Estimates from a network trained on simulations for possibly hypothetical materials

ML-HSE06 on a learned potential's paths run on hexagonal MgI [P63/mmc, no. 194], I vacancy diffusion, ion charge: -1, path: the easiest finished: migration barrier = 0.80 eV